Surrogate-model predictions for known or invented materials (not calculations).

When Ho3Zn2FeGe7Rh10 (P-31m) is calculated with ML-DFT-r2SCAN, the resistivity times mean free path along worst axis is 45.9 ×10⁻¹⁶ Ω m².